1. Sr2Lu2CuAsO10 [P21/c, monoclinic]: ML-r²SCAN conduction-band effective mass 4.5 m_0